Learned estimates of DFT results for possibly hypothetical materials (not simulated directly):

We ran ML-r2SCAN+rVV10 on the (112) surface of AgC₅O₃NH₄W in No. 5 (from the bulk band edges) and found that its ionization potential is 6.07 eV. When the (011) surface of KMnO₄ in No. 62 (from the bulk band edges) is calculated with ML-HSE06 hybrid DFT, the ionization potential is 8.32 eV. When the (100) surface of orthorhombic LaLuO₃ (from the bulk band edges) is calculated with ML-HSE06 hybrid DFT, the ionization potential is 6.42 eV. When the (001) surface of Ca3Ga2N4 in P21/c (from the bulk band edges) is calculated with ML-HSE06 hybrid DFT, the ionization potential is 3.78 eV.